Estimated by a model fitted to DFT

Task: estimate the ML-predicted r2SCAN+rVV10 result for I4/mcm KN3(112) on R-3m CuInO2(11-20).
Answer: ideal work of separation (W_sep) 0.7 J/m^2

Q: What does ML-predicted r2SCAN+rVV10 give for cubic TaC(100) covered by cubic TbZn(111)?
A: The ideal work of separation (W_sep) is 2.25 J/m^2.

Q: What does ML-predicted r2SCAN+rVV10 give for Pm-3m RuAl(100) on R-3m B6As(10-11) (remark: this method failed a lab check: work of separation)?
A: The ideal work of separation (W_sep) is 4.25 J/m^2.

Q: What does ML-predicted r2SCAN+rVV10 give for hexagonal TiSe(10-10) covered by tetragonal Zr₅Te₄(100)?
A: The ideal work of separation (W_sep) is 0.36 J/m^2.